| compound | space group | case | functional | remark | result |
|---|---|---|---|---|---|
| C10H12Cl2As2 | P21/c | - | ML-r²SCAN+rVV10 | - | hole effective mass 4.6 m_e |
| TiFe4Si3 | P4/mmm | Ti vacancy | ML-DD-RSH-CAM | further charges may be stable | (-/0) charge transition level above the VBM 0.44 eV |
| NiNdGaO4 | I4mm | (112) surface | an ML model of the study of adsorption in HSE06 (starting from r²SCAN's structures) | - | OH adsorption energy (HSE06) 0.22 eV |
| HfAlZrOx glass (Hf:Al:Zr = 47:43:10) | - | - | ML-r²SCAN+rVV10 | a learned potential made the glass | formation energy -3.53 eV atom⁻¹ |
| BeSn(PO4)2 | C2 | - | ML-r²SCAN | - | lattice contribution to the thermal conductivity at room temperature (directional average, single isotope per element, r2SCAN + BTE) 6.7 W/(m K) |
| α-Li3N | - | - | ML-r²SCAN | - | bulk elastic modulus 57 GPa |
| Ti-Si-La-O-N glass (cation ratio Ti:Si:La = 42:29:29, N/(N+O) = 0.15) | - | - | an ML model of a learned potential | - | specific mass 4.56 g/cm3 |
| NiRu on amorphous HfSiO4 | - | - | ML-r²SCAN | a learned potential made the glass | work per unit area to separate the interface without relaxation 1.04 J/m² |
| BaCo2Nb (001) | Pmma | - | ML-RPBE | - | DFT-RPBE adsorption energy E_ads of N -0.12 eV |
| monoclinic Ni3Sn4(001)/cubic GaP(111)B interface | - | - | ML-r²SCAN+rVV10 with HSE06 band edges | this method failed a lab check | n-type barrier height 1.49 eV |
| junction between Zn0.25Mg0.75S0.9375Se0.0625 and AlP (substrate: ZnS(110)) | - | - | ML-HSE06 with spin–orbit coupling | this method failed a lab check | valence-band offset (Zn0.25Mg0.75S0.9375Se0.0625 minus AlP) -1.32 eV |
| ordered ZnSe0.5S0.5 | P-4m2 | substitutional As impurity at the Se site, at the defect's most favorable μ limit | ML-r²SCAN with HSE06 band edges | further charges may be stable | formation energy for EF in the middle of the band gap 0.55 eV |
| BaPtSi | P213 | neutral Si vacancy, at the Si-rich extreme | ML-r²SCAN | - | defect formation energy 2.99 eV |
| C19H12N2O2S (10-1) | P-1 | - | ML-r²SCAN+rVV10 | - | ionization energy 5.24 eV |
| CeFeInCl6 | P42nm | - | ML-r²SCAN+U+rVV10 | without LO-TO splitting | maximum zone-center phonon frequency (no LO-TO splitting) 279 cm⁻¹ |
| amorphous As70Re30 oxide | - | - | an ML model of a learned potential | - | specific mass 3.92 g/cm3 |